crystal & symmetry & case & method & remark & result \\
\hline
Sc3Cu8Si3Ni13Ru3 & P1 & - & ML-r2SCAN & - & ΔE$_f$ -0.28 eV atom⁻¹ \\
single-layer InSe/Ta$_2$Se interface & - & - & ML-r²SCAN+rVV10 with HSE06 band edges & this method failed a lab check & n-type Schottky barrier height 0.06 eV \\
(0001) ordered Ga$_{0.5}$Al$_{0.5}$As surface & R3m & - & ML-r²SCAN+rVV10 & - & valence band maximum below the vacuum level 5.34 eV \\
Ge & I4/mmm & dilute La solute & ML-r2SCAN & - & heat of solution ΔH$_{sol}$ from the pure element -0.08 eV \\